Approximate values from a learned model for real and hypothetical materials

With ML-r2SCAN, we obtain for Sr3Zr2TiO9 [Cm, no. 8] an electron polaron binding of 227 meV. With ML-r2SCAN, we obtain for SrBa3Si2 [Pmc21] an electron polaron binding of 10 meV. With ML-r2SCAN+rVV10 and r2SCAN, we obtain for In2TeS2 [I41md, no. 109] an electron polaron binding of 18 meV. With ML-r2SCAN, we obtain for ScInBr2O8 [P21/m, no. 11] an electron polaron binding of 187 meV. With ML-r2SCAN, we obtain for AlGaGe3N4 [R3c] an electron polaron binding of 44 meV. Calculations on WMoSeS3 [P-6m2, no. 187] with ML-r2SCAN+rVV10 and r2SCAN yield an electron polaron binding of 0 meV. With ML-r2SCAN+rVV10 and r2SCAN, we obtain for Zn3Al2S6 [P3m1, no. 156] an electron polaron binding of 31 meV. With ML-r2SCAN, we obtain for Ti3Al7N11 [C2/m, no. 12] an electron polaron binding of 150 meV. Calculations on Sc(NH3)2Br3 [P-1, no. 2] with ML-r2SCAN yield an electron polaron binding of 212 meV. With ML-r2SCAN+rVV10 and r2SCAN, we obtain for MgLaPTe [R3m] an electron polaron binding of 31 meV. With ML-r2SCAN, we obtain for Rb2Ga2Mo7O25 [R3m] an electron polaron binding of 356 meV. With ML-r2SCAN, we obtain for CaMgHfO4 [Imma, no. 74] an electron polaron binding of 162 meV. With ML-r2SCAN, we obtain for Lu2CuPt2Se2S5 [Pnn2, no. 34] an electron polaron binding of 18 meV. With ML-r2SCAN+rVV10 and r2SCAN, we obtain for Ag2WSe4 [I-42m, no. 121] an electron polaron binding of 2 meV. With ML-r2SCAN, we obtain for MgBiCrB2O7 [I4mm] an electron polaron binding of 148 meV. With ML-r2SCAN, we obtain for HNiN [F-43m, no. 216] an electron polaron binding of 16 meV. Calculations on Cs2CeAg2S4 [R3m] with ML-r2SCAN+rVV10 and r2SCAN yield an electron polaron binding of 124 meV. With ML-r2SCAN, we obtain for CaRu2O6 [P-31m] an electron polaron binding of 146 meV. With ML-r2SCAN, we obtain for Sr3MgSiN4 [Pnna, no. 52] an electron polaron binding of 73 meV. With ML-r2SCAN+rVV10 and r2SCAN, we obtain for Al2TeSe2 [I41md] an electron polaron binding of 22 meV. Calculations on Ca3Mo2N6 [C2, no. 5] with ML-r2SCAN yield an electron polaron binding of 140 meV. Calculations on NbCuO2 [C2/m, no. 12] with ML-r2SCAN yield an electron polaron binding of 54 meV. Calculations on Ti3Ni4Sb4 [I-42m, no. 121] with ML-r2SCAN yield an electron polaron binding of 9 meV. With ML-r2SCAN, we obtain for MgGa2N2 [P63/mmc, no. 194] an electron polaron binding of 38 meV.